A fitted model's guesses for possibly hypothetical materials:

With ML-DFT-r2SCAN, we obtain for Al2Fe2Ge (P-3m1, trigonal) a minimum reflectance of the dip of 39.4 %.
Calculations on RhCuSc3Y2Ca2 (C222, orthorhombic) with ML-DFT-r2SCAN yield a minimum reflectance of the dip of 39.3 %.